Estimates for ideal, clean interfaces

[ML-predicted r²SCAN+rVV10] Pm-3m cobalt aluminide (110)/Pa-3 SrN2O6(110) stack (remark: this method failed a lab check: work of separation): ideal work of separation (W_sep) = 0.94 J/m2
[ML-predicted r²SCAN+rVV10] R-3c LaAlO3(11-20) on Pnma ScAlO3(001): ideal work of separation (W_sep) = 3.51 J/m2
[ML-predicted r²SCAN+rVV10] Fd-3m LaRu2(110)/Pnma germanium selenide (001) stack (remark: this method failed a lab check: work of separation): ideal work of separation (W_sep) = 2.04 J/m2
[ML-predicted r²SCAN+rVV10] I4/mcm diiron boride (001)/I-43d Sc4C3(100) stack (remark: this method failed a lab check: work of separation): ideal work of separation (W_sep) = 3.1 J/m2
[ML-predicted r²SCAN+rVV10] Pm-3n V3Ge(100)/Fm-3m scandium monosulfide (100) stack: ideal work of separation (W_sep) = 1.77 J/m2
[ML-predicted r²SCAN+rVV10] P-6m2 tantalum nitride (11-20)/Fd-3m YNi2(111) stack: ideal work of separation (W_sep) = 3.67 J/m2
[ML-predicted r²SCAN+rVV10] Pm-3m ruthenium aluminide (100)/Fd-3m LaMg2(100) stack: ideal work of separation (W_sep) = 3.8 J/m2
[ML-predicted r²SCAN+rVV10] I4/mcm dizirconium silicide (001)/P21/m Nb2Se3(10-1) stack: ideal work of separation (W_sep) = 2.39 J/m2